These calculated values have been blurred a little, so none is exact

bulk 2H-MoS2, vacant S site as a nearest neighbour of the Cl_S substitutional defect | approximate HSE06 (remark: Cl_S–v_S(+1) has its parts in two layers) | +1/0 level, VBM-referenced: -0.08 eV
low quartz (SiO2), vacancy left by a missing O atom immediately neighbouring Hf at a site normally held by Si | approximate HSE06 | binding energy associated with Hf_Si(0) + v_O(-1) → Hf_Si–v_O(-1): 0.84 eV
zinc-blende SiGe, P on Ge's site next to interstitial O, an ordered alloy | approximate HSE06 | transition level above valence band (+1/-1): 1.33 eV
litharge-type SnO, nearest-neighbor pair of a hydrogen interstitial and yttrium on the tin site | approximate HSE06 | binding energy (positive if they attract) (between neutral defects): 1.65 eV
β-Si3N4 [P63/m], complex of Mg at a Si site and P in place of one Si atom | approximate HSE06 | binding energy (positive if they attract) (between neutral defects): 4.78 eV
zinc-blende GaAs [F-43m], N on the As site next to a Se_As substitution | approximate HSE06 (remark: the host may rearrange around N_As–Se_As(-1)) | thermodynamic +1/-1 level above the valence band: 1.48 eV
bixbyite In2O3 [Ia-3], single Hf atom replacing In next to the V_In defect | approximate HSE06 (remark: the host may rearrange around Hf_In–v_In(+1)) | pair binding energy for a Fermi level at mid-gap: 0.47 eV
silicon, single Ga atom replacing Si and an interstitial Ni atom on neighbouring sites | approximate HSE06 (remark: at or just beyond a band edge in HSE06) | location of ε(+1/0) above the valence band edge: -0.17 eV
wurtzite GaN [P63mc], C on Ga's site next to Cd on Ga's site | approximate HSE06 | thermodynamic +1/0 level above the valence band: 1.33 eV
zinc-blende ZnSe, H_i defect adjacent to the Li-on-Zn substitution | approximate HSE06 | binding energy (attraction positive) for Li_Zn(-1) + H_i(+1) → Li_Zn–H_i(0): 0.8 eV
β-Ga2O3, C on O's site next to Li on Ga's site | approximate HSE06 (remark: C_O–Li_Ga(-2) has rearranged away from the named sites) | binding energy (positive if they attract) (C_O(0) + Li_Ga(-2) → C_O–Li_Ga(-2)): -0.32 eV
HfZrO4 [Pc], La_Hf-H_i complex, an ordered alloy | approximate HSE06 | thermodynamic +1/0 level above the valence band: 0.94 eV